# Learned estimates of DFT results for real and hypothetical materials (not calculations)

- SiGe (96.875% Ge)/SiGe (28.125% Ge) interface grown on MgS0.9375Se0.0625(110): ML-HSE06 with spin–orbit coupling (remark: this method failed a lab check) valence band lineup (first layer measured from the second layer) 0.47 eV
- In0.75Ga0.25As/MgSe0.875Te0.125 on InP(001): ML-HSE06 with spin–orbit coupling (remark: this method failed a lab check) valence band lineup (first layer measured from the second layer) 1.38 eV
- InAs/In0.8125Ga0.1875As0.625P0.375 interface grown on GaAs(001): ML-HSE06 with spin–orbit coupling (remark: this method failed a lab check) valence band lineup (first layer measured from the second layer) 0.27 eV
- AlGaSb (6.25% Al)/GaAsSb (93.75% Sb) interface grown on AlSb(001): ML-HSE06 with spin–orbit coupling (remark: this method failed a lab check) valence band lineup (first layer measured from the second layer) -0.03 eV